Estimates for ideal, clean interfaces

* film of Fm-3m Pt(111) on Im-3m V(110): ML-r2SCAN+rVV10 work per unit area to separate the interface into two free surfaces 6.66 J m-2
* film of P4<sub>2</sub>/mnm CrO<sub>2</sub>(100) on Pm-3m TmTl(110): ML-r2SCAN+rVV10 work per unit area to separate the interface into two free surfaces 3.59 J m-2
* film of P6/mmm NdGa<sub>2</sub>(10-12) on Cmcm SnSe(010): ML-r2SCAN+rVV10 (remark: this method failed a lab check: work of separation) work per unit area to separate the interface into two free surfaces 1.35 J m-2
* I-42m Cu2CdSnTe4(001) on R-3m LaCuO2(01-12): ML-r2SCAN+rVV10 work per unit area to separate the interface into two free surfaces 0.61 J m-2
* film of R-3m PdCoO<sub>2</sub>(0001) on R-3 CaPtF<sub>6</sub>(11-20): ML-r2SCAN+rVV10 (remark: this method failed a lab check: work of separation) work per unit area to separate the interface into two free surfaces 1.49 J m-2
* film of P6<sub>3</sub>/mmc Ta<sub>2</sub>AlC(0001) on P6<sub>2</sub>22 NbSi<sub>2</sub>(0001): ML-r2SCAN+rVV10 work per unit area to separate the interface into two free surfaces 5.15 J m-2
* film of Im-3m Mo(110) on P6<sub>3</sub>/mmc Ti<sub>2</sub>AlC(0001): ML-r2SCAN+rVV10 work per unit area to separate the interface into two free surfaces 4.96 J m-2
* R-3m Y2C(10-14) on P42/mnm V8N(100): ML-r2SCAN+rVV10 work per unit area to separate the interface into two free surfaces 2.94 J m-2
* Pm-3m CoGa(110) on Fm-3m Rb2PtCl6(110): ML-r2SCAN+rVV10 (remark: this method failed a lab check: work of separation) work per unit area to separate the interface into two free surfaces 0.52 J m-2
* film of P4<sub>2</sub>/mnm MgF<sub>2</sub>(100) on Pnma GeSe(001): ML-r2SCAN+rVV10 work per unit area to separate the interface into two free surfaces 0.17 J m-2
* film of P6/mmm YSi<sub>2</sub>(11-20) on R-3m Ti<sub>5</sub>Al<sub>2</sub>C<sub>3</sub>(0001): ML-r2SCAN+rVV10 work per unit area to separate the interface into two free surfaces 3.15 J m-2
* film of Cmcm NiB(010) on P4/mcc NbTe<sub>4</sub>(100): ML-r2SCAN+rVV10 work per unit area to separate the interface into two free surfaces 1.04 J m-2
* film of I4<sub>1</sub>/amd In<sub>2</sub>S<sub>3</sub>(001) on Fm-3m RbF(100): ML-r2SCAN+rVV10 work per unit area to separate the interface into two free surfaces 0.54 J m-2
* film of R-3m Bi<sub>2</sub>Te<sub>2</sub>S(0001) on Pna2<sub>1</sub> ZnSiN<sub>2</sub>(010): ML-r2SCAN+rVV10 work per unit area to separate the interface into two free surfaces 0.44 J m-2
* P63/mcm Sc5Si3(10-10) on P63/mmc WSe2(0001): ML-r2SCAN+rVV10 (remark: this method failed a lab check: work of separation) work per unit area to separate the interface into two free surfaces 1.17 J m-2
* film of Pbam Ru<sub>5</sub>Si<sub>3</sub>(110) on Cmc2<sub>1</sub> BaMgF<sub>4</sub>(010): ML-r2SCAN+rVV10 (remark: this method failed a lab check: work of separation) work per unit area to separate the interface into two free surfaces 0.78 J m-2
* film of P-3m1 HfTe<sub>2</sub>(0001) on Pm-3m YMg(110): ML-r2SCAN+rVV10 work per unit area to separate the interface into two free surfaces 1.32 J m-2
* Cmc21 MoP2(010) on P21/c MoO2(10-1): ML-r2SCAN+rVV10 work per unit area to separate the interface into two free surfaces 1.76 J m-2
* film of Pnma SrIn<sub>2</sub>O<sub>4</sub>(100) on P6<sub>3</sub>mc GaN(0001)B: ML-r2SCAN+rVV10 work per unit area to separate the interface into two free surfaces 2.86 J m-2
* film of I4/m Nb<sub>5</sub>Se<sub>4</sub>(100) on P4<sub>2</sub>/mmc PtS(001): ML-r2SCAN+rVV10 (remark: this method failed a lab check: work of separation) work per unit area to separate the interface into two free surfaces 1.11 J m-2
* film of P6<sub>3</sub>/mmc RhTe(10-10) on Im-3m Nb(110): ML-r2SCAN+rVV10 work per unit area to separate the interface into two free surfaces 3.02 J m-2
* P4/mmm CuAu(001) on I4/mmm Pt2Si(112): ML-r2SCAN+rVV10 work per unit area to separate the interface into two free surfaces 3.25 J m-2
* film of P4/mmm Sr<sub>2</sub>Nb<sub>5</sub>O<sub>9</sub>(001) on Fm-3m Co<sub>2</sub>FeGa(100): ML-r2SCAN+rVV10 work per unit area to separate the interface into two free surfaces 2.6 J m-2
* film of P6<sub>3</sub>/mmc Ho(0001) on Im-3m Ta(110): ML-r2SCAN+rVV10 work per unit area to separate the interface into two free surfaces 3.41 J m-2